Estimated by a model fitted to DFT

TiSb$_{2}$(101) deposited on YNiBi(110) by ML-predicted r2SCAN+rVV10 (remark: this method failed a lab check: work of separation) -> work of separation 1.81 J/m²
tetragonal MoO$_{2}$(100) deposited on TaON(100) by ML-predicted r2SCAN+rVV10 (remark: this method failed a lab check: work of separation) -> work of separation 3.16 J/m²